Estimates, from a fitted model

# ML-estimated formation enthalpy [eV/atom]; ML-estimated incompressibility [gigapascals]
Hg2S (P6/mmm), -0.15 25
K0.01Rb0.99ClO3, -0.83 17
Sn2SF8, -2.25 21
cesium tetrafluoroberyllate (Cs2BeF4), -3.32 22
Zr3Sc6InBiS18, -1.75 62
IrBr2.99I0.01, -0.43 23
Cu6F21K2Ta, -2.34 33
MnGe3, -0.05 90
Pt4Cu (I4/mmm), -0.03 250
Gd7O12 (R-3), -3.70 140
NaTe6Mg5TlSe, -0.93 29
O5Sn3, -1.78 73
Al3TmAu4O12, -1.85 150
InRu, -0.06 170
Cd6Cs4Li6Te11, -0.92 22
cesium tetrafluoroaurate (CsAuF4) (C2/c), -1.88 17